At the ML-hybrid DFT (HSE06) level, a missing O atom in CaGeO3 (P-1, #2) (remark: further charges may be stable) shows a (-1/0) acceptor level above the valence band of 5.15 eV.

According to ML-DFT (r2SCAN), Ir6Mn3Ni3Pt4 (P2_1, #4) has a formation energy of -0.22 eV per atom.

According to ML-DFT (r2SCAN), AuMnZr6 (I4/mmm, #139) has a B_0 of 101 GPa.

According to ML-DFT (r2SCAN), a dilute Sn impurity in fcc Au has a heat of solution with respect to the pure elemental solute of 0.10 eV.

According to ML-DFT (r2SCAN), LaSiTiOx glass (La:Si:Ti = 49:46:5) (remark: a learned potential made the glass) has a predicted band gap including tail states of 4.02 eV.

At the ML-r2SCAN+rVV10 with HSE06 band edges level, the monolayer ZrS2/Au(100) interface (remark: this method failed a lab check) shows an electron barrier height of 0.36 eV.

At the ML-hybrid DFT (HSE06) level, BrClF2Pb2 (P4/nmm, #129) shows a predicted energy gap of 4.02 eV.

According to ML-DFT (r2SCAN), H3NaO7V2 (C2/c, #15) has an average electron effective mass of 7.8 mₑ.

According to ML-r2SCAN+rVV10, the LiYF4(112)–V(110) interface (remark: this method failed a lab check) has an interfacial work of separation of 0.82 J m⁻².

According to ML-r2SCAN+rVV10, Cs2ScSnBr5Cl2 (P4/mmm) has an effective mass of a hole (m*_h) of 0.289 mₑ.

According to ML-r2SCAN+rVV10, RuP2(010) grown on cubic ZnS(110) (remark: this method failed a lab check) has an interfacial work of separation of 0.75 J m⁻².

According to ML-r2SCAN+rVV10 with HSE06 band edges, the ZrTe(10-10)/TiCoSb(110) interface (remark: this method failed a lab check) has an electron barrier height of 0.58 eV.

According to ML-DD-RSH-CAM, a native N interstitial in CaN2Zn2 (I4/mcm, #140) (remark: further charges may be stable) has a (-1/0) acceptor level above the valence band of 1.57 eV.

According to ML-r2SCAN with HSE06 band edges, an YNi/Si(001) Schottky junction, with N segregation (remark: this method failed a lab check) has an electron barrier height of 0.31 eV.

According to ML-DFT (r2SCAN), Y4ZnGa3 (P63cm) has a formation energy of -0.62 eV per atom.

According to ML-DFT (r2SCAN), ScNb3O6 (P63/mcm) has a B_0 of 189 GPa.